Surrogate-model predictions

Formula & Space group & System & Functional & Binding energy E$_{b}$ (energy released on pairing) for ($\mathrm{C_{i}}$-$\mathrm{vanadium_{i}}$) (q = +6) formed from $\mathrm{C_{i}}$ (q = +4) + $\mathrm{vanadium_{i}}$ (q = +2) [eV] \\
\hline
monoclinic HfO2 & P21/c & interstitial C next to interstitial vanadium (V, which isn't a vacancy) & ML-predicted HSE06 hybrid DFT & -1.41 \\